# Surrogate-model predictions

The F_Se defect in tetragonal AgGa3As2Se2 in P-4m2, no. 115 (at the chemical potential limit most favorable to the defect) was studied in ML-r²SCAN+rVV10 with HSE06 band edges (remark: further charges may be stable), where its charge-state -1 formation energy (EF at the VB maximum) equals 2.31 eV.